{"formula": "Mn3 Rb2 S6 U1", "sg": "Fmmm", "xc": "ML-r²SCAN+U and PBEsol+U", "electronic polarisability [Å³ per formula unit]": 43.4}
{"formula": "As1 Rb1 Se2", "sg": "C2/c", "xc": "ML-r²SCAN+rVV10 and r²SCAN", "hole polaron mass [m_e]": 3.41}
{"formula": "F4 Mg1 Sr1", "sg": "C2/c", "xc": "ML-r²SCAN", "vibrational free energy (100 K) [meV/atom]": 48.1}
{"formula": "Ag2 Hf1 K2 Mg3 Te7", "sg": "I2_12_12_1", "xc": "ML-r²SCAN+rVV10", "hole mass (along c) [m_e]": 1.01}
{"formula": "K1 Ni1 O4 Ta1", "sg": "R-3", "case": "neutral O vacancy defect (VO)", "xc": "ML-r²SCAN+U", "change of the net moment by a vacancy [μB]": -0.001}
{"formula": "Ba2ZnAs2(110)/cubic ZnS(110)", "xc": "ML-r²SCAN+rVV10", "interface dipole [eV]": -2.10}
{"formula": "YNb2O6", "sg": "P-1", "xc": "ML-r²SCAN", "elastic constant (C33) [GPa]": 242}
{"formula": "Zr2TiNi11Au12", "sg": "P-3", "xc": "ML-r²SCAN", "states at Fermi level [per eV per atom]": 0.534}